Surrogate-model predictions

Formula  Space group  System  Method  Remark  Result
wurtzite AlN  P63mc  Li on Al's site next to Sn on Al's site  surrogate HSE06  shallow levels aren't counted  (3-/-) thermodynamic transition level below the conduction band edge 0.19 eV
cubic In2O3  -  In-site Y adjacent to In-site Hf  ML-predicted HSE06  -  association energy (Hf_In[+] + Y_In[0] -> (Hf_In-Y_In)[+], isolated defects minus complex) 0.07 eV